Estimated by a model fitted to DFT

When a substitutional zinc impurity at the silicon site paired with a nitrogen interstitial in beta-trisilicon tetranitride is calculated with ML-HSE06 hybrid DFT, the pair binding energy (neutral defects, energy released on pairing) is 3.24 eV.